Values estimated by a neural network for possibly hypothetical materials.

* Ga2AsSb(110) contacted by IrSi: ML-r²SCAN interface energy per unit area 1.0 J m-2
* Pm-3m SrTl(100) on C2/c GdNbO4(110): ML-r²SCAN+rVV10 with HSE06 band edges (remark: this method failed a lab check; 4f levels left out) Schottky barrier Φ_n 0.6 eV